Calculated results with some random noise added

We ran approximate HSE on a Ge-for-Al substitution next to a Li-for-Al substitution (Ge_Al–Li_Al) in wurtzite aluminum nitride and found that its ε(0/+) − E_v is 1.16 eV. When a Ca-for-Hf substitution next to a H interstitial defect (Ca_Hf–H_i) in monoclinic hafnia is calculated with approximate HSE (remark: the host may rearrange around Ca_Hf–H_i(+2); the host may rearrange around Ca_Hf–H_i(+1)), the ε(+/2+) − E_v is 0.37 eV.